Estimates, from a fitted model

For each compound: ML-estimated atomic volume Ω [Å³]; ML-estimated incompressibility [GPa]; ML-estimated enthalpy of formation from the elements [eV per atom]
Rb2V4Te15Cu4 | 28.7 23 -0.40
BaFe₂(PO₅)₂ | 13.04 63 -2.39
Rb2MnSeO4F3 (space group P21/c) | 16.75 28 -2.04
Sr₃MgSi₂Ni₄O₁₂ | 11.97 120 -2.54
Na2ZrSeO6 | 11.85 110 -2.16
TbSrAsO | 22.0 76 -2.49
Ho₂SiS₅ | 20.9 70 -1.78
Al9Ru2 | 15.72 120 -0.41
Na5SbSe3Br2 | 27.0 20 -1.20
Zn₀.₉₉Sr₀.₀₁O | 12.14 140 -1.82
KCrI3 | 36.8 15 -1.03
NdSnPt₃ (space group P4mm) | 19.39 140 -0.93
P₂Cr₂O₉ | 10.95 69 -2.32
Cs3ZnF5 | 22.0 24 -2.90
CsErH2P2SO9 | 14.14 39 -2.40
Cs₅CoSeO₂ | 35.6 18 -1.22
Ca₂P₄S₇ | 22.0 34 -0.93
Li2NiSn (space group F-43m) | 14.53 69 -0.39
Zn₀.₇₈Cu₀.₂₂S | 19.32 77 -0.91
P4CrO2 | 15.24 57 -1.02
CrH₆S₂N₄O₆ | 10.41 22 -0.70
Mg₃Sn(SbTe₄)₂ | 30.7 32 -0.52
RbVSe₂ (space group P-6m2) | 25.4 40 -1.10
RbC4S2F2 | 17.31 12 -0.61
Sc₆GaS₅ | 18.39 100 -1.89
CeTmSe3 | 25.9 71 -2.14
Ho₇GaI₁₂ (space group R-3) | 37.2 22 -1.44
TiAsOCl₇ | 26.6 10 -1.31
C₄SF₄O₂ | 13.64 8.0 -0.96
Ba₂NiGe₂O₇ | 16.06 90 -2.40
HoIn₄ | 24.7 56 -0.38
Eu₂Mo₃H₂O₀.₁Se₁.₉S₁₇ (space group P2₁/m) | 22.1 27 -0.69